Estimated by a model fitted to DFT

1. tetragonal MnIr(101)/hexagonal NbAu<sub>2</sub>(10-10) interface: ML-estimated r2SCAN+rVV10 work of separation 4.51 J/m²
2. Pm-3m YPd3(110) on Pnma CoB(110): ML-estimated r2SCAN+rVV10 work of separation 4.16 J/m²
3. rhombohedral CuInO<sub>2</sub>(01-12)/rhombohedral BaTiF<sub>6</sub>(11-20) interface: ML-estimated r2SCAN+rVV10 work of separation 0.73 J/m²
4. monoclinic MoO<sub>2</sub>(10-1)/rhombohedral MgPSe<sub>3</sub>(0001) interface: ML-estimated r2SCAN+rVV10 (remark: this method failed a lab check: work of separation) work of separation 0.23 J/m²
5. cubic PbS(100)/trigonal Ba<sub>3</sub>MgNb<sub>2</sub>O<sub>9</sub>(01-11) interface: ML-estimated r2SCAN+rVV10 work of separation 1.31 J/m²
6. orthorhombic Y<sub>3</sub>Ge<sub>5</sub>(001)/cubic BaNbO<sub>3</sub>(100) interface: ML-estimated r2SCAN+rVV10 work of separation 1.86 J/m²
7. tetragonal NbP(001)/orthorhombic RuAl<sub>2</sub>(001) interface: ML-estimated r2SCAN+rVV10 (remark: this method failed a lab check: work of separation) work of separation 3.91 J/m²
8. hexagonal Ru(0001)/SiO<sub>2</sub>(001) (I-42d) interface: ML-estimated r2SCAN+rVV10 (remark: this method failed a lab check: work of separation) work of separation 1.77 J/m²
9. YTaO<sub>4</sub>(−111) (M′-fergusonite structure) with a La(111) overlayer: ML-estimated r2SCAN+rVV10 (remark: this method failed a lab check: a work of adhesion's change between two substrates) work of separation 1.38 J/m²
10. orthorhombic CaAg(001)/orthorhombic Ru<sub>5</sub>Si<sub>3</sub>(110) interface: ML-estimated r2SCAN+rVV10 work of separation 2.76 J/m²
11. orthorhombic AuSn<sub>4</sub>(001)/tetragonal Co<sub>2</sub>B(101) interface: ML-estimated r2SCAN+rVV10 work of separation 2.7 J/m²
12. monoclinic CuAl(11-2)/cubic ThRh<sub>3</sub>(100) interface: ML-estimated r2SCAN+rVV10 work of separation 5.23 J/m²
13. cubic MgPd(110)/orthorhombic NiSi(001) interface: ML-estimated r2SCAN+rVV10 work of separation 2.73 J/m²
14. cubic Cr(110)/orthorhombic BaBr<sub>2</sub>(001) interface: ML-estimated r2SCAN+rVV10 (remark: this method failed a lab check: work of separation) work of separation 0.76 J/m²
15. Y(0001) on CaTiO3(100) (orthorhombic perovskite structure): ML-estimated r2SCAN+rVV10 (remark: this method failed a lab check: a work of adhesion's change between two substrates) work of separation 2.25 J/m²
16. tetragonal CdSiAs<sub>2</sub>(101)/trigonal BaZnO<sub>2</sub>(10-12) interface: ML-estimated r2SCAN+rVV10 work of separation 1.25 J/m²
17. tetragonal IrO<sub>2</sub>(100)/orthorhombic TiSi(110) interface: ML-estimated r2SCAN+rVV10 work of separation 4.44 J/m²
18. TiSi<sub>2</sub>(010) (C49 structure) with an Ir(111) overlayer: ML-estimated r2SCAN+rVV10 (remark: this method has passed no lab check, and failed one on pairs that react) work of separation 4.64 J/m²
19. orthorhombic BaCu<sub>4</sub>S<sub>3</sub>(010)/tetragonal SrZnF<sub>4</sub>(112) interface: ML-estimated r2SCAN+rVV10 work of separation 0.56 J/m²
20. orthorhombic YGe(111)/cubic VN(100) interface: ML-estimated r2SCAN+rVV10 work of separation 1.59 J/m²
21. Zr-terminated SrZrO<sub>3</sub>(010) (orthorhombic perovskite structure) with a Ce(111) overlayer: ML-estimated r2SCAN+rVV10 (remark: this method failed a lab check: a work of adhesion's change between two substrates) work of separation 1.67 J/m²
22. TaN(10-10) (P-62m)/tetragonal Ni<sub>2</sub>B(101) interface: ML-estimated r2SCAN+rVV10 work of separation 3.81 J/m²
23. P-3m1 BaMg2Sb2(10-11) on P4/nmm BaHI(001): ML-estimated r2SCAN+rVV10 work of separation 0.27 J/m²
24. Fd-3m LiGa(111) on Pm-3m SmRh(111): ML-estimated r2SCAN+rVV10 work of separation 2.1 J/m²